Values estimated by a neural network for materials that may not exist (not simulated directly):

ML-HSE06 + spin-orbit coupling predicts that Al0.1875Ga0.8125As/InP on InP(110) (remark: this method failed a lab check) has a valence band offset E_v(Al0.1875Ga0.8125As) − E_v(InP) of 0.48 eV.
ML-r2SCAN predicts that LaPd3Sc2 [#123] has an estimated electronic band gap of 0.00 eV.
ML-r2SCAN predicts that Ca3F9La4O12Ru [#2] has a static dielectric constant κ of 12.8.
ML-r2SCAN on a learned potential's paths predicts that lead vacancy hopping in Ag2O3Pb [#65] (ion charge: 2, path: the easiest) has a migration energy of 1.33 eV.